| formula | symmetry | functional | elastic modulus c44 [GPa] |
|---|---|---|---|
| Nd7Cu17Sb14Rh2 | P4/nmm | ML-DFT-r2SCAN | 36 |
| nickel palladium boride Ni2Pd6B | Pmmm, orthorhombic | ML-DFT-r2SCAN | 57 |
| RhMoCa2Si2C | Cm, monoclinic | ML-DFT-r2SCAN | 68 |
| KCd2AlTe4 | Pmn21 | ML-DFT-r2SCAN | 8 |
| NbV2Au2 intermetallic | I4/mmm, tetragonal | ML-DFT-r2SCAN | 64 |
| Ti3Nb3In2 | R32 | ML-DFT-r2SCAN | 47 |
| Fe5GaHf3Si2B12 | P2/m, monoclinic | ML-DFT-r2SCAN | 138 |
| Ti9Se2N4 | P-3c1 | ML-DFT-r2SCAN | 102 |
| ruthenium iridium gallium silicide RuIrGaSi | F-43m, cubic | ML-DFT-r2SCAN | 72 |
| Mg2Cr3SiS8 | R-3m | ML-DFT-r2SCAN | 31 |
| Ni3Tc3TlNa5F26 | Fmmm, orthorhombic | ML-r2SCAN+rVV10 | 21 |
| tin aluminum telluride Sn3AlTe4 | Cmmm, orthorhombic | ML-r2SCAN+rVV10 | 23 |
| BiSb7Te12 | C2/m, monoclinic | ML-r2SCAN+rVV10 | 22 |
| Y2MoReSi2C | Cm | ML-DFT-r2SCAN | 94 |
| strontium calcium copper fluoride Sr4CaCu3F16 | Aea2, orthorhombic | ML-DFT-r2SCAN | 32 |
| La2Zr3Al4 intermetallic | P-3m1, trigonal | ML-DFT-r2SCAN | 39 |
| cesium titanium fluoride Cs2TiF5 | Pmmm, orthorhombic | ML-r2SCAN+U | 11 |
| copper calcium selenide Cu2CaSe3 | Imm2, orthorhombic | ML-r2SCAN+rVV10 | 12 |
| Ru2Cd4TaN4O4 | P4/nmm, tetragonal | ML-DFT-r2SCAN | 51 |
| CaYSc2 intermetallic | P4mm, tetragonal | ML-DFT-r2SCAN | 32 |
| indium gallium sulfide In5Ga9S15 | P31m, trigonal | ML-r2SCAN+rVV10 and r2SCAN | 13 |
| V3Cr3Sn2 | R32 | ML-DFT-r2SCAN | 76 |
| Y2VNi9 intermetallic | P4/mmm, tetragonal | ML-DFT-r2SCAN | 87 |
| scandium iron tin sulfide Sc2FeSn3S4 | Pm-3m, cubic | ML-r2SCAN+rVV10 | 20 |
| lead aluminum sulfide PbAlS3 | Pnma, orthorhombic | ML-DFT-r2SCAN | 22 |
| NbZrCdBaO6 | P3121, trigonal | ML-DFT-r2SCAN | 62 |
| cobalt palladium sulfide Co2PdS4 | Fd-3m, cubic | ML-DFT-r2SCAN | 39 |
| SbAs2 | C2/m, monoclinic | ML-r2SCAN+rVV10 | 21 |
| Sr6IrNi intermetallic | C2/m, monoclinic | ML-r2SCAN+rVV10 | 12 |
| Hf8AgAu2 intermetallic | Immm, orthorhombic | ML-DFT-r2SCAN | 65 |
| La6Sc3V2PN9 | P1 | ML-DFT-r2SCAN | 66 |
| Ca2Pd4MgSn3 | P-4m2 | ML-DFT-r2SCAN | 15 |